Estimates for ideal, clean interfaces

| Formula | Functional | Remark | Result |
|---|---|---|---|
| Pmn21 TaIrTe4(001) on Fm-3m ScS(100) | ML-predicted r²SCAN+rVV10 | - | ideal work of separation (W_sep) 0.6 J/m^2 |
| cubic FeNi3(110)/orthorhombic Sr2PdO3(001) interface | ML-predicted r²SCAN+rVV10 | this method failed a lab check: work of separation | ideal work of separation (W_sep) 1.8 J/m^2 |
| orthorhombic SiSe2(100)/trigonal Er2O2Se(01-11) interface | ML-predicted r²SCAN+rVV10 | - | ideal work of separation (W_sep) 0.2 J/m^2 |
| cubic YSe(100)/trigonal CaMg2Bi2(0001) interface | ML-predicted r²SCAN+rVV10 | this method failed a lab check: work of separation | ideal work of separation (W_sep) 0.7 J/m^2 |
| rhombohedral NaRhO2(0001)/orthorhombic BiGaO3(001) interface | ML-predicted r²SCAN+rVV10 | - | ideal work of separation (W_sep) 0.8 J/m^2 |
| trigonal Ge2As2Te5(0001)/orthorhombic RuAl2(001) interface | ML-predicted r²SCAN+rVV10 | - | ideal work of separation (W_sep) 1.2 J/m^2 |
| F-43m InP(110) on I-42d AgAlSe2(101) | ML-predicted r²SCAN+rVV10 | - | ideal work of separation (W_sep) 0.5 J/m^2 |
| cubic TiW(100) [bcc (100)]/rhombohedral GeTe(11-20) interface | ML-predicted r²SCAN+rVV10 | this method failed a lab check: work of separation | ideal work of separation (W_sep) 3 J/m^2 |
| orthorhombic Cr3C(001)/cubic Co(100) interface | ML-predicted r²SCAN+rVV10 | - | ideal work of separation (W_sep) 5.4 J/m^2 |
| Pm-3m YbHg(110) on Fm-3m Na2S(110) | ML-predicted r²SCAN+rVV10 | this method failed a lab check: work of separation | ideal work of separation (W_sep) 0.9 J/m^2 |
| tetragonal Cr5B3(101)/cubic ZnSe(110) interface | ML-predicted r²SCAN+rVV10 | this method failed a lab check: work of separation | ideal work of separation (W_sep) 2.1 J/m^2 |
| orthorhombic WTe2(001)/cubic MgAu(110) interface | ML-predicted r²SCAN+rVV10 | - | ideal work of separation (W_sep) 0.7 J/m^2 |
| monoclinic Nb2O5(111)/rhombohedral RbTmO2(10-14) interface | ML-predicted r²SCAN+rVV10 | - | ideal work of separation (W_sep) 1.3 J/m^2 |
| Be(0001) on VN(110) (rock salt structure) | ML-predicted r²SCAN+rVV10 | this method has passed no lab check, and failed one on pairs that react | separation work 3.1 J/m^2 |
| Ce(001)/rock salt-structured NbN(001) stack | ML-predicted r²SCAN+rVV10 | this method has passed no lab check, and failed one on pairs that react | separation work 2.4 J/m^2 |
| Co(0001)/bismite-structured Bi2O3(−101) stack | ML-predicted r²SCAN+rVV10 | this method failed a lab check: a work of adhesion's change between two substrates | separation work 1.2 J/m^2 |
| I4/mmm VNi3(001) on I4/mmm OsAl2(001) | ML-predicted r²SCAN+rVV10 | this method failed a lab check: work of separation | ideal work of separation (W_sep) 3.9 J/m^2 |
| tetragonal V5Si3(100)/tetragonal TaNi2(001) interface | ML-predicted r²SCAN+rVV10 | - | ideal work of separation (W_sep) 4.6 J/m^2 |
| Mg(0001) on HfSi(111) (FeB structure) | ML-predicted r²SCAN+rVV10 | this method has passed no lab check, and failed one on pairs that react | separation work 1.9 J/m^2 |
| hexagonal SrPd5(10-10)/rhombohedral Sb(0001) interface | ML-predicted r²SCAN+rVV10 | - | ideal work of separation (W_sep) 2.4 J/m^2 |
| cubic CdSe(100)/cubic NbRuSb(100) interface | ML-predicted r²SCAN+rVV10 | - | ideal work of separation (W_sep) 1.7 J/m^2 |
| monoclinic Cu6Sn5(001)/cubic Pt(110) interface | ML-predicted r²SCAN+rVV10 | - | ideal work of separation (W_sep) 3.7 J/m^2 |
| Fm-3m Ni(100) on Pm-3m FeNi3(100) | ML-predicted r²SCAN+rVV10 | - | ideal work of separation (W_sep) 5.9 J/m^2 |
| cubic TaN(100)/cubic ScAl3(100) interface | ML-predicted r²SCAN+rVV10 | - | ideal work of separation (W_sep) 2.2 J/m^2 |